Within an ML model of a dielectric-dependent hybrid + SOC, β-Al0.75Ga1.25O3/β-Al1.5In0.25Ga0.25O3 on β-Al1.25Ga0.75O3(010) (remark: this method failed a lab check) is found to have a VBO (first layer − the second layer) of 0.21 eV.
Nb2Se3/4H-SiC (0001) was studied in ML-r2SCAN, where its interfacial energy equals 2.09 J/m².